Machine-learning estimates, not calculations

| formula | theory | remark | work of separation (WoS) [J/m²] |
|---|---|---|---|
| P63/mmc Zr2InN(0001) on Pm-3m SrTl(110) | ML-estimated r²SCAN+rVV10 | - | 2.3 |
| NbSe3(10-1) (P21/m)/Pt2Si3(0001) (P63/mmc) stack | ML-estimated r²SCAN+rVV10 | - | 0.8 |
| Zr2InN(0001) (P63/mmc)/Cu6Sn5(110) (C2/c) stack | ML-estimated r²SCAN+rVV10 | - | 3.3 |
| Ag(100) (Fm-3m)/CrSb(10-10) (P63/mmc) stack | ML-estimated r²SCAN+rVV10 | - | 1.4 |
| CuAlO2(11-20) (P63/mmc)/MoS2(0001) (P63/mmc) stack | ML-estimated r²SCAN+rVV10 | - | 0.5 |
| Pd(110) (Fm-3m)/ZnV2O6(001) (C2/m) stack | ML-estimated r²SCAN+rVV10 | this method failed a lab check: work of separation | 1.1 |
| P63/mmc K3Sb(10-10) on R-3m SrNiF6(11-20) | ML-estimated r²SCAN+rVV10 | - | 1.9 |
| Sr2PdO3(101) (Immm)/SnS(100) (Pnma) stack | ML-estimated r²SCAN+rVV10 | - | 0.9 |
| HoRh(100) (Pm-3m)/Sr(10-11) (P63/mmc) stack | ML-estimated r²SCAN+rVV10 | - | 2.3 |
| I4/m Hf5Te4(100) on R-3m Ge4As2Te7(0001) | ML-estimated r²SCAN+rVV10 | this method failed a lab check: work of separation | 0.4 |
| HfGe2(001) (Cmcm)/NbPd3(101) (I4/mmm) stack | ML-estimated r²SCAN+rVV10 | - | 3.3 |
| NaScO2(0001) (R-3m)/TbVO4(100) (I41/amd) stack | ML-estimated r²SCAN+rVV10 | - | 0.7 |
| HfIr3(110) (Pm-3m)/Sb2Te(0001) (P-3m1) stack | ML-estimated r²SCAN+rVV10 | - | 3.1 |
| Hf5Ge3(10-10) (P63/mcm)/Ni3S2(01-12) (R32) stack | ML-estimated r²SCAN+rVV10 | - | 3.9 |
| SnSb2Te4(0001) (R-3m)/La2O3(01-11) (P-3m1) stack | ML-estimated r²SCAN+rVV10 | - | 0.4 |
| LaCd(100) (Pm-3m)/RbBr(100) (Fm-3m) stack | ML-estimated r²SCAN+rVV10 | this method failed a lab check: work of separation | 0.3 |
| Nb2Se3(10-1) (P21/m)/VNi3(001) (I4/mmm) stack | ML-estimated r²SCAN+rVV10 | - | 2.1 |
| W(100) (Pm-3n)/Ta5N6(10-10) (P63/mcm) stack | ML-estimated r²SCAN+rVV10 | - | 5.4 |
| I4/mcm Fe2B(101) on P21/c HfO2(10-1) | ML-estimated r²SCAN+rVV10 | this method failed a lab check: work of separation | 1.8 |
| RbCl(110) (Fm-3m)/Si(110) (Fd-3m) stack | ML-estimated r²SCAN+rVV10 | - | 0.3 |
| Pm-3m LuPd(110) on Im-3 IrAs3(110) | ML-estimated r²SCAN+rVV10 | this method failed a lab check: work of separation | 2.6 |
| HfTe5(010) (Cmcm)/Zr5Si3(0001) (P63/mcm) stack | ML-estimated r²SCAN+rVV10 | - | 1.9 |
| NiSb2(010) (Pnnm)/Ni3N(11-21) (P6322) stack | ML-estimated r²SCAN+rVV10 | - | 2.1 |
| FePt(100) (P4/mmm)/RbCaF3(110) (Pm-3m) stack | ML-estimated r²SCAN+rVV10 | this method failed a lab check: work of separation | 0.7 |